Surrogate-model predictions for possibly hypothetical materials.

Within ML-r2SCAN+U, In4Cu3Ni4HgF24 (P222, orthorhombic) is found to have a predicted E_g of 0.00 eV.
Mn2FeB2O9 (C222, orthorhombic) was studied in ML-r2SCAN+U, where its predicted E_g equals 0.62 eV.